Calculated results with some random noise added

Within approximate HSE06, Zr on interstitial sites, q = +2 in β-Si3N4 (unpaired electrons: 2) is found to have a hopping barrier for long-range diffusion (along [0 0 1]) of 0.82 eV.

Mobile interstitial Si carrying total charge 0 in AlAs (zinc-blende) was studied in approximate r2SCAN (remark: At the highest saddle the closed shell isn't the lowest electronic state; If the spin changes on the way, to 2 unpaired electrons, the barrier in r2SCAN could be as low as 0.52 eV), where its long-range migration barrier (in all three dimensions) equals 1.08 eV.

Within approximate HSE06, O on C's site next to Sn on C's site in C in Fd-3m is found to have a binding energy for E_F pinned at the conduction band's bottom of 5.16 eV.

Within approximate r2SCAN, Al atom at an interstitial site, q = +3 in rutile SnO2 is found to have a migration barrier (along [0 0 1]) of 0.16 eV.

Interstitial P atoms in charge state -1 in GaSb in F-43m (zinc-blende) was studied in approximate r2SCAN (remark: The final single points moved r2SCAN's barrier by +0.25 eV, so it depends on the k-points, or on which electronic state a run finds), where its migration barrier (in all three dimensions) equals 0.45 eV.

The Si-on-Ga substitution with Sn at a site normally held by In as its nearest neighbour in CuAu-I ordered InGaAs2 in P-4m2 (an ordered alloy) was studied in approximate HSE06, where its binding energy (positive if they attract) (between neutral defects) equals 0.22 eV.

Interstitial O next to interstitial O in monoclinic ZrO2 was studied in approximate HSE06 (remark: O_i–O_i(0) is lower with its parts further apart), where its transition level above valence band (+1/0) equals 1.05 eV.

Within approximate HSE06, the Ni interstitial carrying total charge +2 in BeO (wurtzite, unpaired electrons: 2) is found to have a migration barrier (within the (0 0 1) plane) of 1.24 eV.

C substituting for O with substitutional Ga on the Si site as its nearest neighbour in α-quartz SiO2 was studied in approximate HSE06 (remark: C_O–Ga_Si(+1) has rearranged away from the named sites; C_O–Ga_Si can rearrange into a lower defect), where its fixed-charge binding energy (q = +1) equals 3.68 eV.

The S_P substitutional defect directly beside the H_i defect in cubic InP in F-43m was studied in approximate HSE06, where its binding energy (positive if they attract) (Fermi level at mid-gap) equals -0.43 eV.

Within approximate HSE06, Ga substituting for As immediately neighbouring Mg on the Ga sublattice in zinc-blende GaAs is found to have a defect-pair binding energy for Ga_As(-1) + Mg_Ga(-1) → Ga_As–Mg_Ga(-2) of -0.26 eV.

Within approximate HSE06, La substituting for Hf paired with the O vacancy in monoclinic HfO2 is found to have a binding energy of the -1 complex of 0.45 eV.

Within approximate HSE06, the Al_Ga-F_i complex in InGaZnO4 in P2/m (an ordered alloy) (remark: Al_Ga–F_i can rearrange into a lower defect; F_i can rearrange into a lower defect) is found to have a binding energy of the pair in charge state +2 of 0.55 eV.

Within approximate r2SCAN, the +2 state of C_N–V_N pair in wurtzite AlN is found to have a long-range migration barrier (within the (0 0 1) plane) of 3.74 eV.

Within approximate HSE06, the 1NN complex of one H atom in an interstitial position with Sb at a site normally held by Si in silicon is found to have a binding energy evaluated at the conduction band's bottom of 1.1 eV.

Within approximate HSE06, a complex of Si at a Hf site and a Hf vacancy in Hf0.5Zr0.5O2 in hafnia's polar orthorhombic form, with Hf and Zr in alternate (001) planes (remark: Si_Hf–v_Hf(-4) may not be converged; v_Hf can rearrange into a lower defect) is found to have an equilibrium binding energy at mid-gap of 1.49 eV.

Substitutional C on the B site with Si at a site normally held by B as its nearest neighbour in h-BN in P63/mmc was studied in approximate HSE06, where its complex binding energy, C_B(0) + Si_B(0) → C_B–Si_B(0) equals 0.49 eV.

Within approximate r2SCAN, migration of interstitial S in Al2O3 in C2/m (θ-phase, charge -2) is found to have an activation energy for migration (along [0 1 0]) of 1.79 eV.

Within approximate HSE06, H at an interstitial site in the first coordination shell of the N-on-O substitution in rhombohedral LaAlO3 (remark: the host may rearrange around N_O–H_i(+2)) is found to have a ε(+2/0) measured down from the conduction band edge of 4.74 eV.

Ca replacing an Y atom next to F replacing an O atom in bixbyite Y2O3 was studied in approximate HSE06 (remark: a level of Ca_Y–F_O(-1) may be missing), where its binding energy for Ca_Y(-1) + F_O(0) → Ca_Y–F_O(-1) equals 0.04 eV.

The C_S-P_S complex in 2H-MoS2 in P63/mmc was studied in approximate HSE06 (remark: C_S–P_S(-2) has its parts in two layers; C_S–P_S(-3) has its parts in two layers; at or just beyond a band edge in HSE06), where its transition level above valence band (-2/-3) equals 1.28 eV.

Within approximate HSE06, Ti on Mg's site next to a vacancy of Mg in MgO in Fm-3m is found to have a binding energy (attraction positive) for Ti_Mg(+2) + v_Mg(-1) → Ti_Mg–v_Mg(+1) of 1.46 eV.

Within approximate HSE06, Be at a Ga site beside Al in place of one Ga atom in beta-Ga2O3 is found to have a binding energy (Fermi level at the conduction band's bottom) of -0.44 eV.

Within approximate HSE06, F on C's site next to interstitial N in 4H-SiC in P63mc (remark: F_C–N_i can rearrange into a lower defect; N_i can rearrange into a lower defect) is found to have a charge-neutral pair binding energy of 3.42 eV.